{"compound": "P6/mmm LaGa2(10-11) on Pm-3m SrTiO3(110)", "method": "ML-r2SCAN+rVV10", "remark": "this method failed a lab check", "work of separation [J m⁻²]": 1.48}
{"compound": "P63mc MoN(11-20) on Fm-3m PbS(100)", "method": "ML-r2SCAN+rVV10", "remark": "this method failed a lab check", "work of separation [J m⁻²]": 1.78}
{"compound": "cubic Cu3NbS4(110)/cubic GaAs(111)B, lattice match 3", "method": "ML-r2SCAN+rVV10", "remark": "this method failed a lab check", "work of separation [J m⁻²]": 0.96}
{"compound": "rhombohedral ZnSnF6(01-12)/cubic V3Sb(100)", "method": "ML-r2SCAN+rVV10", "remark": "this method failed a lab check", "work of separation [J m⁻²]": 2.38}